Estimates, from a fitted model

For each compound: ML-estimated band gap [eV]; ML-estimated optical dielectric constant; ML-estimated bulk modulus B [GPa]
K0.02Na0.98CdZn2F7 is 6.70 2.11 73
CuTa2NaBr3F22 is 3.04 2.26 13.1
SrAgB3S6 is 2.85 4.74 29.7
AgCd3PO6 is 2.98 3.68 106
GdLaSb2O8 is 4.01 3.94 134
CsCaP (P4/nmm, no. 129) is 1.94 5.5 24.7
SnBa3As2O8 is 3.46 3.81 69
Bi0.3Sb1.7Se2.73S0.27 is 1.03 16.2 33.5
Ta2Cs3SiS11 is 2.27 4.54 17.7
Mg0.6Mn0.4SiN2 is 4.00 4.24 178
Y0.2Bi1.8MoO6 is 2.66 5.7 58
F8O3P2Ti is 4.94 2.03 15.1
ZnNa2BrH3 is 4.37 3.07 20.6
Al4SrS7 is 4.10 4.58 39.9
FeAlSb3S7 (P6_3, no. 173) is 1.00 9.1 35.4
V0.4P1.6O5 is 2.95 2.81 31.0
SnH5CI0.34Br2.66N2 is 2.34 3.56 10.5
Zn0.03Mn0.97Se is 3.13 6.0 49.3
GdMnNO (P4/nmm) is 1.52 6.7 121
Rb2SiW3SeO14 is 3.52 3.77 59
Zn0.93Ga0.07O is 3.33 3.67 141
AgLaSrTe2O is 1.96 7.0 51
AgY3Te5 is 1.16 8.8 43.6
CdBa2I6 is 3.74 4.21 20.4